1. Si0.21875Ge0.78125/Si0.15625Ge0.84375 on Si0.75Ge0.25(001): ML-HSE06 + spin-orbit coupling (remark: this method failed a lab check) CBM of the second layer relative to the first layer 0.03 eV
2. monoclinic Li2SnSiS4 (Cm, no. 8): ML-r2SCANh (remark: without LO-TO splitting) highest optical phonon frequency at Γ 544 1/cm
3. orthorhombic V2P (divanadium phosphide) (Pnma, no. 62): ML-r2SCAN average linear thermal expansivity at T = 300 K 8.0 10⁻⁶/K
4. orthorhombic B2SiO5 (Pnnm, no. 58), temp. 300 K: ML-r2SCAN lattice thermal conductivity without isotope scattering 12.5 W/mK